Estimated by a model fitted to DFT

| Crystal | Theory | Remark | Work of separation [J/m²] |
|---|---|---|---|
| HfIr₃(100) on Li(100) | estimated r2SCAN+rVV10 | - | 3.55 |
| Au(100) on Na(110) | estimated r2SCAN+rVV10 | - | 1.8 |
| Pm-3m ScRh3(100) on P63/mmc AuSn(10-10) | estimated r2SCAN+rVV10 | - | 2.81 |
| V₆Si₅(011) on CrSb(0001) | estimated r2SCAN+rVV10 | - | 2.75 |
| P63/mmc Ti(10-11) on Im-3m V(110) | estimated r2SCAN+rVV10 | - | 4.55 |
| Mo₂C(010) on NbGa₃(101) | estimated r2SCAN+rVV10 | - | 4.07 |
| MgPd(100) on Tc(0001) | estimated r2SCAN+rVV10 | - | 3.5 |
| Al(100) on Mo₃Si(100) | estimated r2SCAN+rVV10 | - | 4.03 |
| Nb₂AlC(0001) on Ba₃P₂O₈(0001) | estimated r2SCAN+rVV10 | this method failed a lab check: work of separation | 0.43 |
| Pa-3 PdAs2(111) on P63/mmc Zr2InN(0001) | estimated r2SCAN+rVV10 | - | 3.84 |
| P63/mmc Hf(10-10) on Pmmn Cu3Ge(001) | estimated r2SCAN+rVV10 | - | 3.5 |
| Fd-3m ZrW2(111) on Pm-3m CsPbF3(110) | estimated r2SCAN+rVV10 | this method failed a lab check: work of separation | 1.5 |
| Cu₃Sn(100) on AcH₂(111) | estimated r2SCAN+rVV10 | - | 1.61 |
| I-42d CuBS2(101) on Fm-3m RbCl(100) | estimated r2SCAN+rVV10 | - | 0.46 |
| Hf(0001) on Ga2O3(11−20) (corundum structure) | estimated r2SCAN+rVV10 | this method failed a lab check: a work of adhesion's change between two substrates | 4.03 |
| Nb₃Sn(100) on Cu₃VS₄(100) | estimated r2SCAN+rVV10 | this method failed a lab check: work of separation | 2.16 |
| P63/mmc Ti(10-11) on 4H SiC(0001)B | estimated r2SCAN+rVV10 | this method failed a lab check: work of separation | 6.01 |
| Pm-3n Mo3Si(110) on P212121 KAs(001) | estimated r2SCAN+rVV10 | this method failed a lab check: work of separation | 0.83 |
| ThNi₂(10-10) on NbB₂(10-11) | estimated r2SCAN+rVV10 | - | 4.28 |
| HfSiS(001) on rhombohedral Al₂O₃(01-12) | estimated r2SCAN+rVV10 | this method failed a lab check: work of separation | 0.98 |
| HfTe₅(021) on Fe(110) | estimated r2SCAN+rVV10 | - | 1.81 |
| V₃B₂(110) on Ba₃Nb₂O₈(01-12) | estimated r2SCAN+rVV10 | this method failed a lab check: work of separation | 1.99 |
| HoS(100) on SrGa₄(112) | estimated r2SCAN+rVV10 | - | 1.13 |
| YMg(100) on Cd(10-11) | estimated r2SCAN+rVV10 | - | 2.23 |
| HfMo₂(111) on NbSe₂(0001) | estimated r2SCAN+rVV10 | - | 2.74 |
| LiPd(10-10) on ScAlN₂(110) [wurtzite (10-10)] | estimated r2SCAN+rVV10 | this method failed a lab check: work of separation | 2.29 |
| Fe(110) on AgGaTe₂(103) | estimated r2SCAN+rVV10 | this method failed a lab check: work of separation | 2.23 |
| GaPO₄(0001) on BeO(11-20) | estimated r2SCAN+rVV10 | - | 1.01 |
| ZrPtGe(100) on Ni₂B(101) | estimated r2SCAN+rVV10 | - | 4.31 |
| Co₂MnSi(111) on MgAl₂Se₄(0001) | estimated r2SCAN+rVV10 | this method failed a lab check: work of separation | 0.84 |
| W₂C(101) on Fe(111) | estimated r2SCAN+rVV10 | - | 4.8 |
| Pnma Cr3C(001) on R-3m RbLuS2(0001) | estimated r2SCAN+rVV10 | this method failed a lab check: work of separation | 0.46 |